Tb3Pd3Ga8 (Cmcm)
functional: ML-DFT-r2SCAN
Drude plasma frequency: 3.05 eV

TiMoCrAu (F-43m)
functional: ML-DFT-r2SCAN
Drude plasma frequency: 3.56 eV